# Neural-network predictions (not first-principles results)

Calculations on MgTi3MnTl in P-42m with ML-r2SCAN meta-GGA yield a plasma energy ħω_p of 2.23 eV. With ML-r2SCAN+rVV10, we obtain for the (01-2) facet of triclinic GdCuBi2 in P1, triclinic a work function φ of 4.09 eV.